Task: estimate the ML-r2SCAN meta-GGA result for Ag6Cd2ZnGe3Te12 [I-4, no. 82].
Answer: mean lattice thermal conductivity with one isotope of each element at 300 K by the Boltzmann equation in r2SCAN 0.78 W/(m K)

Q: What does ML-r2SCAN meta-GGA give for LiP5 [Pna21]?
A: The electronic permittivity is 9.3.

Q: What does ML-r²SCAN+D3 give for amorphous As27Se11Te62 (remark: a learned potential made the glass)?
A: The formation energy is 0.10 eV/atom.

Q: What does ML-HSE06 hybrid DFT give for Mo31SiS64 [P-6m2, no. 187]?
A: The predicted band gap is 0.63 eV.

Q: What does ML-DFT (PBEsol) give for Sn4Li15 (100) [I-43d, no. 220]?
A: The surface energy is 0.69 J/m².

Q: What does ML-r²SCAN+rVV10 give for amorphous As17S69Sb14 (remark: a learned potential made the glass)?
A: The density is 3.21 g/cm³.

Task: estimate the ML-r2SCAN meta-GGA result for Pt6Ni2Fe [Fmmm, no. 69].
Answer: plasma frequency 6.16 eV

Task: estimate the ML-r²SCAN+rVV10 result for monolayer antimonene on Ru(0001).
Answer: unrelaxed work of separation 1.94 J/m²